Estimates, from a fitted model

Each compound, then its ML-estimated band gap [eV]
EuGeS2.92O0.08 is 2.19
K₀.₅₆Na₀.₄₄Fe₂As₂ (I4/mmm, No. 139) is 0.39
RbTiP₂S₈ is 1.82
La₀.₉₈Ce₀.₀₂P₃O₉ (C222₁, No. 20) is 7.93
Sr₂LaTaN₄ is 2.35
NbCu3As0.24S3.76 is 2.45
KCuI₃ (C2/m, No. 12) is 1.52
Rb₁.₅₆Ni₀.₄₆Ti₇.₅₄O₁₆ is 2.64
Mo₀.₄W₀.₆O₃ is 2.64
PbFeSe₂ is 0.45
CoSnSbO₆ is 2.08
Ge₀.₅Sn₀.₅Se is 0.95
Rh₀.₇₇₆Pt₀.₁₉₄S₂ is 0.68
GaN₀.₆As₀.₄ (P6₃mc, No. 186) is 1.24
Sr₀.₉₉Eu₀.₀₁Ga₄O₇ is 4.67
Nb₁.₄Ta₀.₆O₅ is 3.38
TiSC₃O₈ is 3.37
Se₀.₅O₀.₅ is 3.07
Sr₀.₂₄Cd₀.₇₆S (F4̄3m, No. 216) is 2.58
SrSb₁₀Se₆O₁₀ (C2/c, No. 15) is 1.64
Cs₃Nb₂As₀.₉₉P₀.₀₁Se₁₁ is 1.40
Li₀.₇TiCu₃Te₄H₀.₃ is 1.30
Pr₁.₅₂In₀.₄₈O₃ is 4.00
P₀.₉₄As₀.₀₆Se is 2.23